Crystal, Symmetry, Case, Theory, Remark, Result
"amorphous germanium-tellurium-sulfur (6 at.% Ge, 71 at.% Te and 23 at.% S)", -, -, ML-r²SCAN+rVV10, a learned potential made the glass, density 5.04 g/cm³
Ho2CdSe2S2, "C2, monoclinic", calculated at 300 K, ML-r²SCAN+rVV10, -, isotopically pure lattice thermal conductivity 2.61 W/(m K)